# Surrogate-model predictions for real and hypothetical materials

In0.125Ga0.875As0.875Sb0.125/In0.1875Ga0.8125As on GaP(001) by ML-HSE06 with spin–orbit coupling (remark: this method failed a lab check) => conduction band offset E$_c$(In$_{0.1875}$Ga$_{0.8125}$As) − E$_c$(In$_{0.125}$Ga$_{0.875}$As$_{0.875}$Sb$_{0.125}$) -0.01 eV
MoTe$_2$ (0001) [P6$_3$/mmc]/MgCN$_2$ (01$\bar{1}$2) [R$\bar{3}$m] interface by ML-r2SCAN+rVV10 with HSE06 band edges => valence band offset E$_v$(MoTe$_2$) − E$_v$(MgCN$_2$) 1.01 eV
YB2 on c-BN(001) by ML-DFT (r2SCAN) => specific interfacial energy 3.37 J m-2
MoCr$_2$S$_6$ (C2/m) by ML-r2SCAN+D4 => predicted band gap E$_g$ 0.03 eV